Throughout this document, values are a machine-learned model's estimates of what the named functional would produce, not calculations or measurements. Some random noise has been added.

Density functional theory with ML-HSE06 puts the attachment energy (one extra neutral interstitial joining a neutral cluster, positive if bound) for a vacant site bordered by two As in substitutional positions in germanium with the Au_i defect attached at 3.76 eV.
In this work, the incremental interstitial binding energy for silicon containing interstitial Na attached to a monovacancy with one Sn substituted in its first shell (remark: all defects neutral) at the ML-HSE06 level is 2.0 eV.
ML-HSE06 predicts the overall cluster binding energy (all species neutral, positive when more stable than the fully separated parts) for a monovacancy with two Be and one In substituted in its first shell in germanium to be 2.0 eV.
According to ML-HSE06, the trapping energy (energy released when the neutral cluster binds one more neutral interstitial) for the H interstitial added to a vacant site bordered by three Al in substitutional positions in Ge equals 1.7 eV.
The ML-HSE06 functional places the binding energy for the nearest-neighbour configuration of the Na_i defect and Ru on the Si sublattice in SiGe, ordered as zinc blende (the real alloy is random) (remark: all defects neutral) at about 1.3 eV.
The value we adopt for the ML-HSE06 incremental interstitial binding energy of a vacancy with four C on neighbouring lattice sites in germanium with S at an interstitial site attached (remark: all defects neutral) is about 2.77 eV.
The ML-HSE06 result for the defect-defect binding energy of a single Zr atom replacing Ge and one La atom in place of a host Si atom side by side in SiGe (remark: all defects neutral) is 2.7 eV.
Property: pair binding energy (neutral charge states, negative if unbound); system: the nearest-neighbour configuration of the Zn-on-Ge substitution and Pt at a site normally held by Si in SiGe; ML-HSE06 value: about 0.8 eV.
For a system consisting of a dopant-vacancy complex of composition B3V in germanium with an interstitial Ta atom attached, the ML-HSE06 interstitial trapping energy (energy before capture minus energy after, neutral charge states throughout) is about 5.4 eV.
Within the ML-HSE06 approximation, the complex binding energy (sum of the two neutral formation energies minus that of the neutral pair) for a defect pair in germanium with substitutional Hf next to Cl at an interstitial site takes the value about 0.6 eV.
[ML-HSE06] The defect-pair binding energy (all species neutral, positive for attraction) for the Co-on-Ge substitution next to an extra Cl atom between lattice sites in Ge is 0.5 eV.
This section concerns SiGe (F-43m) with an extra B atom between lattice sites sitting right next to Nb substituting for Si (remark: all defects neutral), whose defect-pair binding energy in ML-HSE06 is about 1.97 eV.
Method: ML-HSE06; property: capture energy (drop in energy on adding one neutral interstitial to the neutral cluster); structure: an interstitial B atom bound to a dopant-vacancy complex of composition S4V in germanium; value: 3.4 eV.
